Machine-learning estimates, not calculations

surrogate r²SCAN+rVV10 gives a TiSi2(010) (Cmcm)/PdCoO2(0001) junction an ideal work of separation (W_sep) of 5.25 J m-2.
surrogate r²SCAN+rVV10 gives Pm-3m HoHg(110) on P63/mmc Ti2GaN(0001) an ideal work of separation (W_sep) of 3.14 J m-2.
surrogate r²SCAN+rVV10 gives Fd-3m LaNi2(100) on I4/mmm NbGa3(112) an ideal work of separation (W_sep) of 2.96 J m-2.
surrogate r²SCAN+rVV10 predicts that an YAg(111)/BeF2(10-10) junction (remark: this method failed a lab check: work of separation) has an ideal work of separation (W_sep) of 1.24 J m-2.
surrogate r²SCAN+rVV10 predicts that a Ni2In3(0001)/YOF(0001) junction (remark: this method failed a lab check: work of separation) has an ideal work of separation (W_sep) of 0.33 J m-2.
surrogate r²SCAN+rVV10 predicts that a LaMg3(111)/hexagonal MoS2(0001) junction (remark: this method failed a lab check: work of separation) has an ideal work of separation (W_sep) of 1.19 J m-2.
surrogate r²SCAN+rVV10 gives a TiSi2(010) (Cmcm)/VTc(111) junction an ideal work of separation (W_sep) of 5.32 J m-2.
surrogate r²SCAN+rVV10 predicts that a ZrB12(110)/Ta2AlC(0001) junction has an ideal work of separation (W_sep) of 5.3 J m-2.
surrogate r²SCAN+rVV10 predicts that Fm-3m Li2Te(110) on I-42d AgInS2(101) has an ideal work of separation (W_sep) of 0.82 J m-2.
surrogate r²SCAN+rVV10 gives a LaZn(100)/δ-NbN(100) junction an ideal work of separation (W_sep) of 2.04 J m-2.
surrogate r²SCAN+rVV10 predicts that P63/mmc Hf2S(10-10) on Cmcm V2B3(010) has an ideal work of separation (W_sep) of 3.31 J m-2.
surrogate r²SCAN+rVV10 gives Fm-3m TaN(100) on P-3m1 BaMg2P2(0001) (remark: this method failed a lab check: work of separation) an ideal work of separation (W_sep) of 1.17 J m-2.
surrogate r²SCAN+rVV10 predicts that a KTaO3(100)/Ge(100) junction has an ideal work of separation (W_sep) of 1.27 J m-2.
surrogate r²SCAN+rVV10 gives a KMgF3(110)/Rb2PtCl6(110) junction an ideal work of separation (W_sep) of 0.37 J m-2.
surrogate r²SCAN+rVV10 gives a Ca(111)/VRh3(111) junction an ideal work of separation (W_sep) of 2.7 J m-2.
surrogate r²SCAN+rVV10 gives a VTc(110)/BaTe(100) junction (remark: this method failed a lab check: work of separation) an ideal work of separation (W_sep) of 1.35 J m-2.